| compound | space group | system | functional | remark | result |
|---|---|---|---|---|---|
| orthorhombic MgScReN₄ | Imma | - | ML-r2SCAN | - | isotropic average of the lattice thermal conductivity tensor at room temperature without isotopic disorder (phonon Boltzmann equation, r2SCAN meta-GGA) 17.4 W/(m·K) |
| rhombohedral Ba₆BiAl(BO₃)₆ | R-3 | - | ML-GW (G0W0@r²SCAN) | - | predicted band gap E_g 6.25 eV |
| interface between Re₃Rh and a-ZrO₂ | - | - | ML-r2SCAN | a learned potential made the glass | work of separation W_sep without relaxation 2.38 J/m2 |
| Mg7AlIn2AgAu2S13 | P1 | - | ML-r²SCAN+rVV10 | - | isotropic average of the lattice thermal conductivity tensor at room temperature without isotopic disorder (phonon Boltzmann equation, r2SCAN meta-GGA) 0.70 W/(m·K) |
| amorphous C₀.₄₈H₀.₃₅Nb₀.₀₉Si₀.₀₈ (mass density 2.228 g cm⁻³) | - | - | ML-r2SCAN | a learned potential made the glass | static dielectric constant 10.5 |
| monolayer SnO on TaC(100) | - | - | ML-r²SCAN+rVV10 | - | ideal work of separation (unrelaxed) 0.74 J/m2 |
| amorphous Si48Ge27B17Zr8 oxynitride with 33% N | - | - | ML-r²SCAN with HSE06's shift | a learned potential made the glass; this method failed a lab check | predicted Tauc gap energy E_T 4.22 eV |
| orthorhombic Ba₃Co₂SiPd₆ | Cmcm | - | ML-r2SCAN | - | shear modulus μ 24.6 GPa |
| single-layer PbI₂ supported on Ti₂CCl₂ | - | - | ML-r²SCAN+rVV10 with HSE06 band edges | this method failed a lab check | E_c − E_F at the interface 0.56 eV |
| Li4TiZn2PbO8 | P63/mmc | (10-10) surface | ML-PBEsol | - | ionization potential (IP) 5.42 eV |
| amorphous Al₀.₃₉W₀.₃₁Sc₀.₃O₁.₉₆ | - | - | ML-r²SCAN with HSE06's shift | a learned potential made the glass; this method failed a lab check | predicted Tauc gap energy E_T 4.39 eV |
| In₀.₅₆₂₅Ga₀.₄₃₇₅As₀.₈₇₅Sb₀.₁₂₅/GaSb₀.₃₁₂₅As₀.₆₈₇₅ interface, (001) orientation, at the in-plane lattice constant of AlAs₀.₆₈₇₅Sb₀.₃₁₂₅ | - | - | ML-HSE06 with spin–orbit coupling | this method failed a lab check | CBO (GaAs₀.₆₈₇₅Sb₀.₃₁₂₅ relative to In₀.₅₆₂₅Ga₀.₄₃₇₅As₀.₈₇₅Sb₀.₁₂₅) 0.36 eV |